# Properties predicted by machine learning (not calculations)

Task: estimate the ML-DFT (r2SCAN) result for tetragonal Ni14GaAl (P4/mmm).
Answer: least unscreened plasma energy over polarisations 4.6 eV

Task: estimate the ML-r2SCAN+rVV10 result for rhombohedral Sn2AlAs (R-3m).
Answer: least unscreened plasma energy over polarisations 3.8 eV

Q: What does ML-DFT (r2SCAN) give for triclinic Ta2Nb4W (P-1)?
A: The least unscreened plasma energy over polarisations is 6.7 eV.

Task: estimate the ML-DFT (r2SCAN) result for tetragonal Ba10Ca8GaSi (P4/mmm).
Answer: least unscreened plasma energy over polarisations 1.1 eV